Estimates for ideal, clean interfaces

compound; theory; work of separation [J/m²]
MgPd (110) [Pm-3m]/tantalum carbide (100) [Fm-3m]; ML-predicted r2SCAN+rVV10; 1.94
Ta₅Ge₃ (110) [I4/mcm]/tungsten diphosphide (021) [Cmc2₁]; ML-predicted r2SCAN+rVV10; 3.75